Machine-learning estimates for materials that may not exist (not first-principles results)

With ML-r2SCAN+rVV10, we obtain for Ac$_{2}$I$_{2}$MgN$_{2}$ (space group I4/mmm, tetragonal) a predicted band gap of 1.2 eV.